Estimated by a model fitted to DFT

Within ML-predicted r2SCAN, Fe(i)(0) in monoclinic HfO2 is found to have a migration barrier of 2.28 eV.

The Te_Si-Cu_i pair in diamond cubic Si was studied in estimated HSE06 (remark: shallow levels aren't counted), where its (+2/+1) level measured from the valence band maximum equals 0.32 eV.

A nearest-neighbor pair of interstitial Fe and a La_Be substitution in wurtzite BeO was studied in estimated HSE06 (remark: shallow levels aren't counted), where its +3/+2 thermodynamic level (from VBM) equals 2.87 eV.

Si interstitial in charge state +4 in LiTaO3 (rhombohedral) was studied in estimated HSE06, where its migration barrier equals 2.51 eV.

The P_O-H_i pair in monoclinic ZrO2 [P21/c] was studied in estimated HSE06, where its neutral binding energy equals 3.65 eV.

Within surrogate HSE06, Si in interstitial configuration [+4] in YOF (rhombohedral) is found to have a kinetic barrier to long-range diffusion of 2.19 eV.

Within surrogate r2SCAN, Ni(i) in the 0 charge state in rhombohedral LaAlO3 is found to have an activation energy for migration of 1.27 eV.

A nearest-neighbor pair of a zirconium atom occupying an indium site and substitutional lithium on the indium sublattice in bixbyite In2O3 was studied in surrogate HSE06, where its pair binding energy (Li_In(+1) + Zr_In(+1) → Li_In–Zr_In(+2)) equals -0.04 eV.

Within ML-predicted HSE06, Zr substituting for Ga next to an extra, interstitial N atom in wurtzite GaN (remark: shallow levels aren't counted) is found to have a transition level above valence band (+1/0) of 1.7 eV.

A single Li atom replacing C paired with N at a site normally held by C at nearest-neighbour distance in 4H-SiC was studied in surrogate HSE06 (remark: shallow levels aren't counted), where its ε(0/-1) referenced to the valence band edge equals 1.57 eV.

A complex of a Cu interstitial and an O atom at an interstitial site in zinc-blende GaAs was studied in ML-predicted HSE06, where its binding energy of the neutral pair equals 0.25 eV.

Within surrogate r2SCAN, Zr migration by the vacancy mechanism in Ag [Fm-3m] (fcc, on Ag's site, paired with a vacancy of Ag) is found to have a kinetic barrier to long-range diffusion of 0.72 eV.

The V_O-Mn_i pair in sinoite (Si2N2O) was studied in estimated HSE06, where its binding energy associated with v_O(0) + Mn_i(+1) → v_O–Mn_i(+1) equals 1.55 eV.

Within ML-HSE06, Na on Al's site next to P on N's site in wurtzite AlN is found to have a complex binding energy, Na_Al(-1) + P_N(0) → Na_Al–P_N(-1) of 1.04 eV.

Within estimated HSE06, a nearest-neighbor pair of an O_i interstitial and antimony on the zirconium site in Hf0.5Zr0.5O2 in hafnia's polar orthorhombic form, with Hf and Zr in alternate (001) planes is found to have a reaction energy gain for Sb_Zr(-1) + O_i(-2) → Sb_Zr–O_i(-3) of 0.34 eV.

Lithium in place of one aluminum atom paired with substitutional oxygen on the aluminum sublattice in α-Al2O3 was studied in ML-predicted HSE06 (remark: shallow levels aren't counted), where its transition level above valence band (-2/-3) equals 4.7 eV.

Within ML-estimated HSE06, interstitial Cu next to interstitial Mn in cubic CdTe is found to have a Fermi-level-dependent binding energy at mid-gap of -0.07 eV.

Within surrogate HSE06, Sn on Ga's site next to W on Ga's site in zinc-blende GaP (remark: shallow levels aren't counted) is found to have a ε(+2/+1) referenced to the valence band edge of 1.17 eV.

The 1NN complex of Be occupying one Sn site with Fe on the Sn sublattice in α-SnO was studied in surrogate HSE06 (remark: shallow levels aren't counted), where its thermodynamic 0/-1 level above the valence band equals 0.48 eV.

Within ML-predicted HSE06, Ca on In's site next to Zn on In's site in CuAu-I ordered InGaAs2 [P-4m2] (an ordered alloy) is found to have a binding energy of the -1 complex of -0.08 eV.

Ge migration by the vacancy mechanism in ZnS [F-43m] (zinc-blende, on Zn's site, paired with a vacancy of Zn, charge 0) was studied in ML-estimated r2SCAN, where its diffusion barrier equals 1.8 eV.

Interstitial Ar with charge 0 in hafnon, HfSiO4 was studied in ML-estimated r2SCAN, where its migration barrier equals 0.19 eV.

Within ML-HSE06, the Sb_Ga-V_Ga pair in β-Ga2O3 is found to have a binding energy (positive if they attract) (Fermi level at mid-gap) of 2.63 eV.

Within ML-estimated HSE06, Ca on the Cu sublattice paired with Si occupying one Cu site at nearest-neighbour distance in Cu2O [Pn-3m] (remark: shallow levels aren't counted) is found to have a distance of the +1/0 level below the conduction band of 0.82 eV.

The N interstitial adjacent to the Li-on-Ge substitution in α-quartz GeO2 [P3121] was studied in estimated HSE06 (remark: shallow levels aren't counted), where its ε(-1/-2) − E_V equals 3.66 eV.

La substituting for Zn paired with Co at an interstitial site at nearest-neighbour distance in cubic ZnSe was studied in ML-HSE06, where its energy gain upon La_Zn(+1) + Co_i(+2) → La_Zn–Co_i(+3) equals -0.66 eV.

Within surrogate r2SCAN, F(i) [+1] in bixbyite Y2O3 is found to have an energy barrier for diffusion (excluding formation) of 1.91 eV.

Within estimated HSE06, the nearest-neighbour configuration of S on the O sublattice and the In monovacancy in InGaZnO4 [P2/m] (an ordered alloy) (remark: shallow levels aren't counted) is found to have a position of the -1/-3 level above the VBM of 2.47 eV.

Within ML-estimated r2SCAN, the W interstitial with charge +4 in bulk 2H-MoS2 is found to have a long-range migration barrier of 1.6 eV.

Sulfur replacing a nitrogen atom paired with an iron atom at an interstitial site in β-Si3N4 was studied in estimated HSE06, where its stabilization energy of the pair in S_N(-1) + Fe_i(-2) → S_N–Fe_i(-3) equals 0.73 eV.

Ti substituting for Mg immediately neighbouring Y at a site normally held by Mg in MgO [Fm-3m] was studied in estimated HSE06, where its binding energy (positive if they attract) (between neutral defects) equals 0.48 eV.

The Sr_Ti-V_O complex in rutile TiO2 was studied in ML-predicted HSE06 (remark: shallow levels aren't counted), where its CBM-referenced depth of ε(0/-1) equals 0.17 eV.